formula, space group, case, theory, remark, result
a-SiO₂/a-HfO₂ (oxide layer: 50% V + 50% Pm), -, -, ML-r2SCAN, a learned potential made the glass; this method failed a lab check; the HfO2 is largely crystalline, Vt shift -0.317 V
SrIrSn, C2/m, (001) surface, ML-r2SCAN, -, γ_surf 0.53 J m-2
Ba2ThO4, Pbca, (210) surface, ML-r²SCAN+U, -, γ_surf 0.72 J m-2
Y4Zr13Al5Si12Ir3, C2/m, -, ML-r2SCAN, -, estimated band gap 0.00 eV
tetragonal Ca₃ZnTe₃SeO₁₆(100) surface, "I-4, tetragonal", -, ML-r2SCAN, -, γ_surf 0.55 J m-2
orthorhombic Y₃Zr₂Zn₃(011) surface, "Immm, orthorhombic", -, ML-r2SCAN, -, vacuum work function 3.32 eV
amorphous As20Te40Se40, -, -, ML-r²SCAN with HSE06's shift, a learned potential made the glass; this method failed a lab check, estimated Tauc-plot optical bandgap 0.87 eV
R32 Ni3S2(10-11) on R3m BaTiO3(11-20), -, -, ML-r²SCAN+rVV10 with HSE06 band edges, this method failed a lab check, Schottky barrier height for electrons 0.40 eV
Co₈₅Ti₆Pt₉ metallic glass, -, -, ML-r2SCAN, a learned potential made the glass, formation energy per atom 0.01 eV per atom
rhombohedral SrCdP₄O₁₂(0001) surface, "R32, rhombohedral", from the bulk band edges, ML-r2SCAN, -, ionization potential (IP) 6.50 eV
monoclinic C₁₆H₉NO₆, "Pc, monoclinic", -, ML-r²SCAN+rVV10, -, electron effective mass 7.3 m₀
trigonal CaPdO₃, "P31m, trigonal", -, ML-HSE06, -, estimated band gap 2.66 eV
monoclinic Ga₃₂O₄₇S, "C2, monoclinic", -, ML-r2SCAN, -, optical permittivity ε_opt 3.84
a-N₃₀C₇₀ (2.478 g/cm3), -, -, ML-r²SCAN+rVV10, a learned potential made the glass, Young's modulus 297 GPa
monoclinic ZnBeO₂, "Cm, monoclinic", -, ML-r2SCAN, -, static dielectric constant 8.2
Zr18Mn5Nb10, Cm, -, ML-PBEsol, -, E_f 0.02 eV per atom